Values estimated by a neural network for real and hypothetical materials.

Calculations on Ir(001) on NaTaO3(001) (orthorhombic perovskite structure) with ML-r2SCAN+rVV10 with HSE06 band edges yield an n-type barrier height of 0.83 eV.
With ML-r2SCAN+rVV10 with HSE06 band edges, we obtain for TiN (001) bonded to CaZrO3 (001) (orthorhombic perovskite structure) an n-type barrier height of 1.17 eV.
Calculations on Ce(001) on LaScO3(100) (orthorhombic perovskite structure) with ML-r2SCAN+rVV10 with HSE06 band edges yield an n-type barrier height of 1.28 eV.
With ML-r2SCAN+rVV10 with HSE06 band edges, we obtain for CuAu(101) on ZrO2(110) (polar orthorhombic hafnia structure) an n-type barrier height of 2.48 eV.
Calculations on Fe (110) bonded to LiF (001) (rock salt structure) with ML-r2SCAN+rVV10 with HSE06 band edges yield an n-type barrier height of 5.75 eV.
Calculations on Rh(111) on BaO-ended BaSnO3(001) (cubic perovskite structure) with ML-r2SCAN+rVV10 with HSE06 band edges yield an n-type barrier height of 0.06 eV.
Calculations on Pt3Sn(111) on LaScO3(001) (orthorhombic perovskite structure) with ML-r2SCAN+rVV10 with HSE06 band edges yield an n-type barrier height of 3.07 eV.
With ML-r2SCAN+rVV10 with HSE06 band edges, we obtain for Be (0001) bonded to Sr2TiO4 (001) (K2NiF4 structure) an n-type barrier height of 1.69 eV.
With ML-r2SCAN+rVV10 with HSE06 band edges, we obtain for Ca (111) bonded to Y2SiO5 (−111) (X2 oxyorthosilicate structure) an n-type barrier height of 1.59 eV.
With ML-r2SCAN+rVV10 with HSE06 band edges, we obtain for Ag(001) on GeO2(101) (rutile structure) an n-type barrier height of 0.56 eV.
Calculations on Sb (0001) bonded to MgTiO3 (0001) (ilmenite structure) with ML-r2SCAN+rVV10 with HSE06 band edges yield an n-type barrier height of 2.99 eV.
With ML-r2SCAN+rVV10 with HSE06 band edges, we obtain for Ru (0001) bonded to SiC (11−20) (4H structure) an n-type barrier height of 1.61 eV.
With ML-r2SCAN+rVV10 with HSE06 band edges, we obtain for Zn (0001) bonded to YOF (0001) (rhombohedral oxyfluoride structure) an n-type barrier height of 2.88 eV.
Calculations on Cr (110) bonded to MgO (110) (rock salt structure) with ML-r2SCAN+rVV10 with HSE06 band edges yield an n-type barrier height of 2.53 eV.
Calculations on Be(0001) on ZrO2(101) (tetragonal zirconia structure) with ML-r2SCAN+rVV10 with HSE06 band edges yield an n-type barrier height of 1.59 eV.
With ML-r2SCAN+rVV10 with HSE06 band edges, we obtain for Cd (0001) bonded to Mg2SiO4 (100) (olivine structure) an n-type barrier height of 3.17 eV.